## Hf2O (P-3m1), O migration by the interstitial mechanism, path: the easiest
ML-r2SCAN on a learned potential's paths results
migration barrier: 1.9 eV

## BiKSi₂O₄ (P3̄m1), V(O) migration, path: the easiest
ML-r2SCAN on a learned potential's paths results
migration barrier: 1.3 eV

## alpha-Be₃N₂, interstitial beryllium diffusion, ion charge: 2, path: the easiest
ML-HSE06 on a learned potential's paths results
migration barrier: 0.8 eV

## TiPaKO₅ (C2/c), V(Pa) migration, ion charge: 3, path: the easiest
ML-r2SCAN on a learned potential's paths results
migration barrier: 2.6 eV

## Ga₂S₃ (R3̄c), V(S) migration, ion charge: -2, path: the easiest
ML-HSE06 on a learned potential's paths results
migration barrier: 1.0 eV

## Ba₂P₂O₇ (P1), V(P) migration, ion charge: 2, path: the easiest
ML-r2SCAN on a learned potential's paths results
migration barrier: 1.6 eV

## La6Sn2N (P4/mmm), N migration by the vacancy mechanism, path: the easiest
ML-r2SCAN on a learned potential's paths results
migration barrier: 2.1 eV

## Ti₄MgO₈ (F4̄3m), V(Ti) migration, ion charge: 2, path: the easiest
ML-r2SCAN on a learned potential's paths results
migration barrier: 1.6 eV

## HgGa2Si6Se2 (R-3m), Si migration by the interstitial mechanism, charge: 1, path: the easiest
ML-HSE06 on a learned potential's paths results
migration barrier: 0.8 eV

## AlZn₂SbS₂ (Cmc2₁), interstitial zinc diffusion, ion charge: 2, path: the easiest
ML-r2SCAN on a learned potential's paths results
migration barrier: 0.4 eV

## CuScGe (P6̄2m), interstitial copper diffusion, path: the easiest
ML-r2SCAN on a learned potential's paths results
migration barrier: 0.3 eV

## Mg₄P₆ON₁₂ (I4̄3m), V(P) migration, ion charge: 2, path: the easiest
ML-r2SCAN on a learned potential's paths results
migration barrier: 2.6 eV

## BaLa3S4 (P63/mmc), Ba migration by the interstitial mechanism, path: the easiest
ML-r2SCAN+rVV10 on a learned potential's paths results
migration barrier: 0.7 eV

## TaTiZn2In (Amm2), Zn migration by the interstitial mechanism, path: the easiest
ML-r2SCAN on a learned potential's paths results
migration barrier: 0.2 eV

## IrSbS (P2₁3), interstitial sulfur diffusion, path: the easiest
ML-HSE06 on a learned potential's paths results
migration barrier: 1.2 eV

## OB (Cmcm), B migration by the vacancy mechanism, path: the easiest
ML-r2SCAN on a learned potential's paths results
migration barrier: 1.5 eV

## NbHf₂Mg₃N₆ (C2/m), V(Hf) migration, path: the easiest
ML-r2SCAN on a learned potential's paths results
migration barrier: 3.5 eV

## Al₂CaO₆ (P3̄1m), interstitial calcium diffusion, ion charge: 2, path: the easiest
ML-r2SCAN on a learned potential's paths results
migration barrier: 1.1 eV

## HfPdBa₂O₆ (P2₁/c), V(O) migration, ion charge: -2, path: the easiest
ML-r2SCAN on a learned potential's paths results
migration barrier: 1.1 eV

## LaSb3O9 (P21/m), La migration by the vacancy mechanism, charge: 3, path: the easiest
ML-r2SCAN on a learned potential's paths results
migration barrier: 3.5 eV

## GaNi₂Ge (P2₁/m), interstitial gallium diffusion, path: the easiest
ML-r2SCAN on a learned potential's paths results
migration barrier: 0.4 eV

## Li₂GeTe₃ (Cmc2₁), interstitial lithium diffusion, ion charge: 1, path: the easiest
ML-HSE06 on a learned potential's paths results
migration barrier: 0.2 eV

## Nb₂MnO₆ (P2₁/c), V(O) migration, ion charge: -2, path: the easiest
ML-HSE06 on a learned potential's paths results
migration barrier: 0.9 eV

## CdS (F-43m), Cd migration by the interstitial mechanism, charge: 2, path: the easiest
ML-HSE06 on a learned potential's paths results
migration barrier: 0.6 eV